Machine-learning estimates, not calculations

We ran ML-HSE06 on substitutional Ga on the O sublattice paired with a Ti_Al substitution in θ-Al2O3 (remark: shallow levels aren't counted) and found that its (+6/+4) level measured from the valence band maximum is 0.74 eV.
When migration of interstitial Nb in SiC [F-43m] (3C, charge +4) is calculated with estimated HSE06, the migration barrier is 2.77 eV.
We ran ML-estimated HSE06 on the F interstitial next to substitutional Sr on the Ga site in zinc-blende GaAs (remark: shallow levels aren't counted) and found that its transition level above valence band (0/-2) is 0.54 eV.
When N on O's site next to interstitial Mn in monoclinic HfO2 is calculated with ML-predicted HSE06, the binding energy with the Fermi level at the conduction band's bottom is -0.06 eV.
When diffusing Ti interstitials carrying total charge +3 in bixbyite In2O3 is calculated with surrogate r2SCAN, the migration enthalpy is 1.48 eV.
When the As_Mg-Hf_Mg pair in rock-salt MgO is calculated with ML-predicted HSE06 (remark: shallow levels aren't counted), the transition level below conduction band (-1/-2) is 0.13 eV.
We ran ML-predicted HSE06 on the Pd_Si-W_Si complex in silicon (remark: shallow levels aren't counted) and found that its thermodynamic charge transition level (+1/0) from the valence band is 0.61 eV.
When a F_i interstitial beside Si substituting for Hf in HfSiO4 [I41/amd] is calculated with ML-HSE06, the reaction energy gain for Si_Hf(0) + F_i(0) → Si_Hf–F_i(0) is 0.97 eV.
We ran estimated HSE06 on Be at a Si site paired with a H atom at an interstitial site in α-quartz SiO2 (remark: shallow levels aren't counted) and found that its transition level above valence band (+1/0) is 0.83 eV.
We ran ML-predicted HSE06 on one Cl atom in place of a host N atom directly beside an extra C atom between lattice sites in wurtzite GaN (remark: shallow levels aren't counted) and found that its transition level above valence band (+3/+2) is 0.47 eV.
We ran ML-predicted HSE06 on a nearest-neighbor pair of interstitial Ni and a Ga atom occupying a B site in h-BN [P63/mmc] and found that its fixed-charge binding energy for Ga_B(0) + Ni_i(0) → Ga_B–Ni_i(0) is 0.92 eV.